Estimated by a model fitted to DFT

ML-predicted r2SCAN+rVV10 gives a Sc3InN(110) [Pm-3m]/MnIr(110) [P4/mmm] stack a W_sep of 2.97 J m⁻².
ML-predicted r2SCAN+rVV10 gives a La(0001) [P63/mmc]/SnTe(100) [Fm-3m] stack (remark: this method failed a lab check: work of separation) a W_sep of 1.81 J m⁻².
ML-predicted r2SCAN+rVV10 predicts that a Co(0001) [P63/mmc]/BaAg5(10-10) [P6/mmm] stack has a W_sep of 2.09 J m⁻².
ML-predicted r2SCAN+rVV10 gives Pm-3m TaIr3(110) on Pnma HfSi(001) a W_sep of 4.47 J m⁻².
ML-predicted r2SCAN+rVV10 predicts that a Zr5Si3(10-10) [P63/mcm]/CdP2(100) [Pna21] stack (remark: this method failed a lab check: work of separation) has a W_sep of 2.16 J m⁻².
ML-predicted r2SCAN+rVV10 gives Fm-3m Rh2P(111) on R-3m Pt2Te3(0001) a W_sep of 1.63 J m⁻².
ML-predicted r2SCAN+rVV10 gives a Pt(111) [Fm-3m]/YZn(110) [Pm-3m] stack a W_sep of 4.74 J m⁻².
ML-predicted r2SCAN+rVV10 gives a Ru(10-11) [P63/mmc]/Ca3SiO(100) [Pnma] stack (remark: this method failed a lab check: work of separation) a W_sep of 2.03 J m⁻².
ML-predicted r2SCAN+rVV10 predicts that a HfC(100) [Fm-3m]/Sr3SiO(010) [Pnma] stack (remark: this method failed a lab check: work of separation) has a W_sep of 1.24 J m⁻².
ML-predicted r2SCAN+rVV10 gives a Zn(0001) [P63/mmc]/SrZn2As2(10-11) [P-3m1] stack (remark: this method failed a lab check: work of separation) a W_sep of 0.85 J m⁻².
ML-predicted r2SCAN+rVV10 gives Fm-3m TiN(100) on R-3m GeSb2Te4(0001) (remark: this method failed a lab check: work of separation) a W_sep of 0.6 J m⁻².
ML-predicted r2SCAN+rVV10 gives a HgCdO2(11-1) [C2/m]/Ga2O3(100) [C2/m] stack a W_sep of 0.75 J m⁻².